Estimated by a model fitted to DFT

MgTiO3(01-12) (R-3) covered by TaO2(100) (P4_2/mnm); surrogate r2SCAN+rVV10 (remark: this method failed a lab check: work of separation); ideal work of separation 2.36 J m-2
HoRh(111) (Pm-3m) covered by Pb(111) (Fm-3m); surrogate r2SCAN+rVV10; ideal work of separation 2.18 J m-2
V8N(100) (P4_2/mnm) covered by FeAl3Si2(001) (Pbcn); surrogate r2SCAN+rVV10; ideal work of separation 4.19 J m-2
Ir3Ge7(110) (Im-3m) covered by VB2(10-12) (P6/mmm); surrogate r2SCAN+rVV10; ideal work of separation 3.35 J m-2
ZrO2(001) (P4_2/nmc) covered by Pb(110) (Fm-3m); surrogate r2SCAN+rVV10 (remark: this method failed a lab check: work of separation); ideal work of separation 0.46 J m-2
InGaO3(11-20) (P6_3/mmc) covered by LaCd(110) (Pm-3m); surrogate r2SCAN+rVV10 (remark: this method failed a lab check: work of separation); ideal work of separation 2.84 J m-2
NbB(111) (Cmcm) covered by LaZn(100) (Pm-3m); surrogate r2SCAN+rVV10; ideal work of separation 3.29 J m-2
Immm V3B4(001) on C2/m TiO(20-1); surrogate r2SCAN+rVV10; ideal work of separation 5.55 J m-2